* V₄Zn₂NiB₇N₇I₆Cl₈ (space group P1, no. 1): ML-DFT-HSE06 predicted band gap 2.2 eV
* As₂TeS₂ (space group P2₁, no. 4), Asᵢ center: ML-r2SCAN+rVV10 with HSE06 band edges (remark: further charges may be stable) E(1+/0) - E_VBM 1.3 eV
* Cs2Ta3Br9 (space group C2/m), interstitial Ta: ML-r2SCAN with HSE06 band edges (remark: further charges may be stable) E(1+/0) - E_VBM 0.9 eV
* tetragonal TaP(101) on top of orthorhombic MoO₃(100): ML-r2SCAN+rVV10 (remark: this method failed a lab check) work of separation (WoS) 1.8 J m⁻²
* tetragonal Cr₅B₃(101) on top of cubic BaSnO₃(100), lattice match 2: ML-r2SCAN+rVV10 (remark: this method failed a lab check) work of separation (WoS) 3.1 J m⁻²
* Mo₈V₂Ta (010) (space group C2/m, no. 12): ML-DFT-r2SCAN γ_surf 3.1 J m⁻²
* amorphous P34Ge33Ga10S23: ML-DFT-r2SCAN (remark: a learned potential made the glass) dielectric constant κ (static) 17
* In₀.₈₁₂₅Al₀.₁₈₇₅As₀.₀₆₂₅P₀.₉₃₇₅/In₀.₂₅Ga₀.₇₅P heterostructure (substrate: GaAs(110)): ML-HSE06 + SOC (remark: this method failed a lab check) valence band offset (In₀.₈₁₂₅Al₀.₁₈₇₅As₀.₀₆₂₅P₀.₉₃₇₅ relative to In₀.₂₅Ga₀.₇₅P) 0.1 eV
* Bi₂Na₅K (space group P3m1, no. 156): ML-r2SCAN+rVV10 average linear thermal expansion coefficient at room temperature 35 10⁻⁶/K
* a-SiO₂/a-HfO₂ interface with Sm–Sc oxide interlayer (cation ratio 75:25): ML-DFT-r2SCAN (remark: a learned potential made the glass; this method failed a lab check; the HfO2 is largely crystalline) threshold-voltage change (ΔV_TH) -0.42 V
* GaN(000-1) with an Y₅Si₃ overlayer: ML-r2SCAN with HSE06 band edges (remark: this method failed a lab check) Φ_Bn 0.7 eV
* amorphous Si66Sr34 oxide: ML-DFT-HSE06 (remark: a learned potential made the glass) predicted E_g (with band tails) 5.4 eV
* Hf₅FeTe₃ (space group Pnma, no. 62): ML-DFT-PBEsol resistivity ρ at 300 K 139 μΩ cm
* Zn₂TeSe (space group P3m1, no. 156), Cr_Zn center, growth conditions giving the lowest defect formation energy: ML-r2SCAN+rVV10 with HSE06 band edges (remark: further charges may be stable) formation energy with the Fermi level at midgap 0.8 eV
* NbS2 (space group P-3m1), (10-12) surface: ML-r2SCAN+rVV10 E_vac − E_F 5.3 eV
* In₀.₈₇₅Ga₀.₁₂₅As/In₀.₂₅Al₀.₅₆₂₅Ga₀.₁₈₇₅As₀.₄₃₇₅Sb₀.₅₆₂₅ heterostructure (substrate: InP(001)): ML-HSE06 + SOC (remark: this method failed a lab check) conduction band offset (In₀.₂₅Al₀.₅₆₂₅Ga₀.₁₈₇₅As₀.₄₃₇₅Sb₀.₅₆₂₅ relative to In₀.₈₇₅Ga₀.₁₂₅As) 1.1 eV